formula	space group	theory	formation energy per atom [eV per atom]
B6P4S2Cl2	P21/c, #14	ML-r2SCAN+rVV10	-0.45
CsNiTc2O8	P-1, #2	ML-r2SCAN+U	-1.62